Q: What does ML-r2SCAN give for Ta5Al2Zn4GaW4 [P63mc]?
A: The states at Fermi level is 0.378 per eV per atom.

Q: What does ML-r2SCAN+rVV10 and r2SCAN give for Ag6TaVSe8 [P-4m2]?
A: The elastic constant (C44) is 5.6 GPa.

Q: What does ML-r2SCAN + SOC give for Cd1 Cl6 H8 Mg1 N2 [R3, no. 146]?
A: The valence spin splitting is 1.40 meV.

Q: What does ML-r2SCAN give for Al8 Ga4 In3 Sb15 [I-4, no. 82] (at a temperature of 300 K)?
A: The lattice thermal conductivity in 100 nm grains is 4.8 W/(m K).

Q: What does ML-r2SCAN+U give for As1 Nb1 O4 [Cmcm, no. 63] (at a temperature of 300 K)?
A: The median lifetime (heat carriers) is 5.7 ps.

Q: What does ML-r2SCAN+U give for H2 Na1 O8 P2 V1 [C2/c, no. 15]?
A: The distance to the next conduction band of its spin is 0.18 eV.

Q: What does ML-r2SCAN+rVV10 give for Si1 Te4 V2 [P2/m, no. 10]?
A: The hydrostatic bulk modulus is 31 GPa.

Task: estimate the ML-r2SCAN result for La8Au2Ni3 [C2/m].
Answer: states at Fermi level with spin-orbit coupling 0.89 per eV per atom